A fitted model's guesses for known or invented materials (not calculations)

We ran ML-r2SCAN on Be3Al2C3 [R3m] and found that its refractive index is 2.72.
We ran ML-HSE06 on Ba<sub>2</sub>Ca<sub>12</sub>SnS<sub>15</sub> [P-1, No. 2] and found that its refractive index is 2.20.
When GaF3 [Pm-3m] is calculated with ML-HSE06, the refractive index is 1.420.
We ran ML-HSE06 on InMoO<sub>4</sub> [P-3m1, No. 164] and found that its refractive index is 1.84.
We ran ML-r2SCAN, of the electrons alone, at long wavelengths on HfTaTiRhS<sub>8</sub> [P2<sub>1</sub>/c, No. 14] and found that its refractive index is 3.49.
We ran ML-r2SCAN+U and HSE06 on RbVO(PO<sub>4</sub>) [P2<sub>1</sub>/c, No. 14] and found that its refractive index is 1.649.
When PtSe<sub>2</sub>O<sub>8</sub> [C2/m, No. 12] is calculated with ML-HSE06, the refractive index is 1.88.
We ran ML-r2SCAN+U and HSE06 on CaBi<sub>2</sub>O<sub>4</sub> [Fdd2, No. 43] and found that its refractive index is 2.31.
We ran ML-HSE06 on Li<sub>4</sub>CaCr<sub>3</sub>O<sub>12</sub> [I-42d, No. 122] and found that its refractive index is 1.79.
When Cd2Ti3O8 [P63mc] is calculated with ML-HSE06, the refractive index is 2.16.
We ran ML-r2SCAN and r2SCAN+rVV10 on TlIn<sub>3</sub>Ag<sub>4</sub>Se<sub>8</sub> [Pnma, No. 62] and found that its refractive index is 3.28.
When Ba6YMg(BO3)6 [P-1] is calculated with ML-r2SCAN+U and HSE06, the refractive index is 1.95.